Machine-learning estimates for possibly hypothetical materials (not simulated directly):

Calculations on a-NaSiAlYOx (Na:Si:Al:Y = 30:27:25:18) with ML-r²SCAN+rVV10 (remark: a learned potential made the glass) yield a density of 3.11 g/cm³.
Calculations on NiAl(110) on bismite-structured Bi2O3(−101) with ML-r²SCAN+rVV10 with HSE06 band edges yield an electron barrier of 1.29 eV.
Calculations on Sr2La2Mg11Sn10 (Cmm2) with ML-r2SCAN yield a plasma frequency of 1.59 eV.
Calculations on AlGaN2(000-1) contacted by Zr2Ga with ML-r²SCAN with HSE06 band edges (remark: this method failed a lab check) yield an electron barrier of 1.65 eV.
Calculations on CuNa2PuO5 (Immm) with ML-r2SCAN yield a hole mass of 2.58 m_e.
With ML-r²SCAN+rVV10, we obtain for a-SiAlCaOx (Si:Al:Ca = 44:30:26) (remark: a learned potential made the glass) a Young's modulus of 79 GPa.
With ML-r²SCAN+rVV10, we obtain for MgCd4Te5 (R3m) a formation energy of -0.61 eV per atom.
With ML-r²SCAN with HSE06 band edges, we obtain for InAs(100) contacted by Gd3Si5 (remark: this method failed a lab check; 4f levels left out) an electron barrier of -0.59 eV.
With an ML model of a dielectric-dependent hybrid+SOC, we obtain for the CaSnO3/Ca0.5Sr0.5TiO3 heterojunction grown on SrTiO3(001) (remark: this method failed a lab check) a hole barrier from the first layer into the second of -1.01 eV.
Calculations on a-Al-B-O-N (cation ratio Al:B = 77:23, N/(N+O) = 0.5) with ML-r2SCAN (remark: a learned potential made the glass) yield a static dielectric constant of 8.6.
With ML-r²SCAN+rVV10, we obtain for Bi2CuInO6 (Pbca) a formation energy of -1.28 eV per atom.
Calculations on Ni6ZnSi (P4/mmm) with ML-r2SCAN yield a plasma frequency of 4.03 eV.
With ML-r2SCAN, we obtain for a single arsenic impurity atom in delta-chromium a heat of solution from its element of 0.34 eV.
Calculations on the InAs/In0.1875Al0.25Ga0.5625Sb heterojunction grown on GaSb(110) with ML-HSE06+SOC (remark: this method failed a lab check) yield an electron barrier from the first layer into the second of 1.16 eV.
Calculations on SrSe4Sb2 (I4/mmm) with ML-r2SCAN yield a predicted band gap of 0.00 eV.
Calculations on AlN(000-1) contacted by Rh2Ge with ML-r2SCAN yield an interface energy of 2.22 J/m².
With ML-r²SCAN with HSE06 band edges, we obtain for a substitutional Si impurity at the Ga site in Sr2GaNbO6 (Cmm2) (remark: further charges may be stable) a transition level above valence band (+1/0) of 4.07 eV.
Calculations on RbSnSb (P63mc) with ML-r²SCAN+rVV10 (remark: without LO-TO splitting) yield a highest zone-center phonon frequency of 176 cm⁻¹.
With ML-r²SCAN+rVV10, we obtain for bilayer La2I5 (remark: this method failed a lab check) a work of separation of 0.222 J/m².
Calculations on hexagonal GaAs(11-20) with an Al(110) overlayer with ML-r²SCAN+rVV10 with HSE06 band edges (remark: this method failed a lab check) yield an electron barrier of 0.81 eV.
Calculations on Sc4GaC2 (P63/mmc) with ML-r2SCAN yield a predicted band gap of 0.00 eV.
Calculations on Sr6PdPt (Cmm2) with ML-r2SCAN (remark: without LO-TO splitting) yield a highest zone-center phonon frequency of 142 cm⁻¹.
Calculations on the (021) facet of C19H15BrO3 (C2/c) with ML-r2SCAN yield an adsorption energy of COOH by r2SCAN of -0.13 eV.
Calculations on a neutral Mg vacancy in K3MgNp2O9 (P-3m1) (Mg-rich) with ML-r2SCAN yield a formation energy of 8.41 eV.
Calculations on amorphous Si10S90 with ML-r²SCAN+D3 (remark: a learned potential made the glass) yield a formation energy of -0.16 eV/atom.
Calculations on K3Ca2USe6 (C2/m) with ML-HSE06 yield a predicted band gap of 2.44 eV.
With ML-r²SCAN+U, we obtain for Ba5NbTl2FeO10 (Pmn21) (at 300 K) an isotopically pure lattice thermal conductivity of 1.01 W/(m K).
Calculations on Ce2FeN3 (Immm) with ML-r2SCAN yield a plasma frequency of 1.27 eV.
Calculations on In2AsP(001) contacted by MgGa2 with ML-r²SCAN with HSE06 band edges (remark: this method failed a lab check) yield an electron barrier of -0.20 eV.
Calculations on crystalline TaZr on amorphous HfSiO4 with 7 O/nm² between them with ML-r2SCAN (remark: a learned potential made the glass; this method failed a lab check) yield an effective work function of 3.89 eV.
With ML-r2SCAN, we obtain for Na2BaB4O4H20 (I41/a) a hole mass of 11.1 m_e.
With ML-r²SCAN with HSE06's shift, we obtain for a-NbZrLaOx (Nb:Zr:La = 73:17:10) (remark: a learned potential made the glass; this method failed a lab check) a predicted Tauc gap of 4.27 eV.